formula & symmetry & method & remark & result \\
\hline
orthorhombic Ba$_4$Ca$_2$NdNaHf$_8$O$_{24}$ & Pmm2, no. 25 & ML-r2SCAN & - & direction-averaged phonon thermal conductivity of the isotopically pure crystal at 300 K from the Boltzmann transport equation with r2SCAN 2.47 W m⁻¹ K⁻¹ \\
Pm-3m CoAl(100) on Fm-3m SrO(100) & - & ML-r2SCAN+rVV10 with HSE06 band edges & this method failed a lab check & E$_c$ − E$_F$ at the interface 1.30 eV \\